At the ML-r2SCAN level, Sr₂SiCu₃ (Pmm2) shows a minimum unscreened plasma energy over polarizations of 2.90 eV. At the ML-r2SCAN level, Pd5FeIn4 (P4/mmm) shows a minimum unscreened plasma energy over polarizations of 4.86 eV. According to ML-r2SCAN, LaTaCo (Cm) has a minimum unscreened plasma energy over polarizations of 2.69 eV. At the ML-r2SCAN level, Ti2PdGe3 (Amm2) shows a minimum unscreened plasma energy over polarizations of 2.22 eV.